Estimated by a model fitted to DFT

## θ-Al2O3, 1NN complex of Hf at a site normally held by Al with a single Ta atom replacing Al
ML-predicted HSE06 results
remark: shallow levels aren't counted
ε(+1/0) measured down from the conduction band edge: 1.4 eV

## cubic BN, O atom occupying a N site paired with W substituting for B
ML-estimated HSE06 results
remark: shallow levels aren't counted
-1/-2 transition level relative to the CBM (downward): 0.57 eV

## α-quartz SiO2, nearest-neighbor pair of an extra, interstitial copper atom and interstitial copper
ML-predicted HSE06 results
remark: shallow levels aren't counted
energy of the +2/0 transition below the conduction band bottom: 3.67 eV

## 4H-SiC [P63mc], Ge on C's site next to O on C's site
surrogate HSE06 results
remark: shallow levels aren't counted
transition level below conduction band (+2/0): 1.23 eV